Surrogate-model predictions

alpha-Ge, Al on Ge's site next to Te on Ge's site by surrogate HSE06 -> binding energy with the Fermi level at the valence band's top 0.84 eV
monoclinic ZrO2, Ca on Zr's site next to a vacancy of Zr by ML-HSE06 (remark: shallow levels aren't counted) -> 0/-2 charge-state transition energy above the VBM 1.53 eV